Approximate values from a learned model for real and hypothetical materials.

triclinic Ga7InO12 [P-1], F-on-O substitution, at the chemical potential limit most favorable to the defect
functional: ML-r2SCAN with HSE06 band edges
remark: further charges may be stable
formation energy with Fermi level in mid gap: -0.86 eV

Ag2HgSiS4 [I-42m], interstitial H, in the growth that favours it most
functional: ML-r2SCAN with HSE06 band edges
remark: further charges may be stable
formation energy with Fermi level in mid gap: 0.97 eV

orthorhombic CsGe2S3 [Pnma], P-on-S substitution, at the chemical potential limit most favorable to the defect
functional: ML-r2SCAN+rVV10 with HSE06 band edges
remark: further charges may be stable
formation energy with Fermi level in mid gap: 0.93 eV

tetragonal AlIn2P3 [I-4m2], Si-on-Al substitution
functional: an ML model of the study of a defect (r2SCAN, against HSE06's band edges)
remark: further charges may be stable
defect's formation energy in mid-gap, under the growth that favours it: 0.26 eV

tetragonal CdCu2S4Sn [I-42m], In-on-Cd substitution, at the chemical potential limit most favorable to the defect
functional: ML-r2SCAN with HSE06 band edges
remark: further charges may be stable
formation energy with Fermi level in mid gap: 0.19 eV

monoclinic LaO6Ra2Sb [P2_1/c], vacancy on the Ra sublattice, at the chemical potential limit most favorable to the defect
functional: ML-r2SCAN with HSE06 band edges
remark: further charges may be stable
formation energy with Fermi level in mid gap: -0.30 eV

orthorhombic Cu2KNaSTe [Pmmn], Na on the Cu site, at the chemical potential limit most favorable to the defect
functional: ML-r2SCAN with HSE06 band edges
remark: further charges may be stable
formation energy with Fermi level in mid gap: 0.67 eV

orthorhombic Si [Cmcm], substitutional As atom
functional: an ML model of the study of a defect (r2SCAN, against HSE06's band edges)
remark: further charges may be stable
defect's formation energy in mid-gap, under the growth that favours it: 0.36 eV

tetragonal SSeZn2 [I-42d], P-on-S substitution
functional: an ML model of the study of a defect (r2SCAN, against HSE06's band edges)
remark: further charges may be stable
defect's formation energy in mid-gap, under the growth that favours it: 0.42 eV

C8H17NO8 [P-1], Ge on N's site, in the growth that favours it most
functional: ML-r2SCAN with HSE06 band edges
remark: further charges may be stable
formation energy with Fermi level in mid gap: 3.44 eV

trigonal BaCd2O2Se2Sr [P3m1], As-on-Se substitution, at the chemical potential limit most favorable to the defect
functional: ML-r2SCAN with HSE06 band edges
remark: further charges may be stable
formation energy with Fermi level in mid gap: 1.11 eV

monoclinic Ba2Ho2O5 [C2/m], O interstitial, at the chemical potential limit most favorable to the defect
functional: ML-r2SCAN with HSE06 band edges
remark: further charges may be stable
formation energy with Fermi level in mid gap: 0.69 eV

monoclinic O6SY2 [C2/c], Cl-on-S substitution, at the chemical potential limit most favorable to the defect
functional: ML-r2SCAN with HSE06 band edges
remark: further charges may be stable
formation energy with Fermi level in mid gap: 3.89 eV

rhombohedral AlCl2KO3Zn2 [R32], vacancy on the Cl sublattice, at the chemical potential limit most favorable to the defect
functional: ML-r2SCAN with HSE06 band edges
remark: further charges may be stable
formation energy with Fermi level in mid gap: 0.50 eV

tetragonal O4VY [I4_1/a], vacancy on the vanadium sublattice, at the chemical potential limit most favorable to the defect
functional: ML-r2SCAN with HSE06 band edges
remark: further charges may be stable
formation energy with Fermi level in mid gap: 5.96 eV

monoclinic CuInS3Ti [P2_1/m], Li-on-Cu substitution, at the chemical potential limit most favorable to the defect
functional: ML-r2SCAN+rVV10 with HSE06 band edges
remark: further charges may be stable
formation energy with Fermi level in mid gap: 0.32 eV

triclinic Ag2AsO6V [P-1], Sb-on-vanadium substitution, at the chemical potential limit most favorable to the defect
functional: ML-r2SCAN with HSE06 band edges
remark: further charges may be stable
formation energy with Fermi level in mid gap: 1.06 eV

hexagonal SZn [P6_3mc], interstitial Co
functional: an ML model of the study of a defect (r2SCAN, against HSE06's band edges)
remark: further charges may be stable
defect's formation energy in mid-gap, under the growth that favours it: 2.14 eV

Li8PbO6 [R-3], interstitial Pb, in the growth that favours it most
functional: ML-r2SCAN with HSE06 band edges
remark: further charges may be stable
formation energy with Fermi level in mid gap: 4.21 eV

tetragonal BeSnTe2 [I-42d], Sn interstitial, at the chemical potential limit most favorable to the defect
functional: ML-r2SCAN with HSE06 band edges
remark: further charges may be stable
formation energy with Fermi level in mid gap: 2.55 eV

monoclinic P14Sr3 [P2_1/c], Si-on-P substitution, at the chemical potential limit most favorable to the defect
functional: ML-r2SCAN with HSE06 band edges
remark: further charges may be stable
formation energy with Fermi level in mid gap: 1.12 eV

monoclinic AgBiCrO5 [C2/c], As-on-Cr substitution, at the chemical potential limit most favorable to the defect
functional: ML-r2SCAN with HSE06 band edges
remark: further charges may be stable
formation energy with Fermi level in mid gap: 0.57 eV

Fr2HgO2 [R-3m], interstitial H, in the growth that favours it most
functional: ML-r2SCAN with HSE06 band edges
remark: further charges may be stable
formation energy with Fermi level in mid gap: 0.66 eV

tetragonal AlAs2In [P-4m2], Be-on-Al substitution
functional: an ML model of the study of a defect (r2SCAN+rVV10, against HSE06's band edges, with one trapped carrier's self-interaction removed)
remark: further charges may be stable
defect's formation energy in mid-gap, under the growth that favours it: 0.12 eV

orthorhombic O4SiZn2 [Pbca], interstitial Li
functional: an ML model of the study of a defect (r2SCAN, against HSE06's band edges)
remark: further charges may be stable
defect's formation energy in mid-gap, under the growth that favours it: -0.24 eV

AgSbS2 [C2/c], O on Sb's site, in the growth that favours it most
functional: ML-r2SCAN with HSE06 band edges
remark: further charges may be stable
formation energy with Fermi level in mid gap: 1.38 eV

trigonal Ca2MgO3 [P-3m1], Li-on-Ca substitution
functional: an ML model of the study of a defect (r2SCAN, against HSE06's band edges, with one trapped carrier's self-interaction removed)
remark: further charges may be stable
defect's formation energy in mid-gap, under the growth that favours it: -0.63 eV

orthorhombic Ca2HfO4 [Pbam], Sc-on-Hf substitution
functional: an ML model of the study of a defect (r2SCAN, against HSE06's band edges)
remark: further charges may be stable
defect's formation energy in mid-gap, under the growth that favours it: -0.21 eV

Hg2CdTe2Se [Cmc21], interstitial S
functional: an ML model of the study of a defect (r2SCAN+rVV10, against HSE06's band edges)
remark: further charges may be stable
defect's formation energy in mid-gap, under the growth that favours it: 1.34 eV

Mg4Nb2O9 [P-3c1], interstitial Rh
functional: an ML model of the study of a defect (r2SCAN, against HSE06's band edges)
remark: further charges may be stable
defect's formation energy in mid-gap, under the growth that favours it: 3.38 eV

cubic Se4SrZn3 [P-43m], Mg-on-Sr substitution, at the chemical potential limit most favorable to the defect
functional: ML-r2SCAN with HSE06 band edges
remark: further charges may be stable
formation energy with Fermi level in mid gap: -0.01 eV

rhombohedral LaO12Sb5 [R-3m], Sb interstitial, at the chemical potential limit most favorable to the defect
functional: ML-r2SCAN with HSE06 band edges
remark: further charges may be stable
formation energy with Fermi level in mid gap: 2.97 eV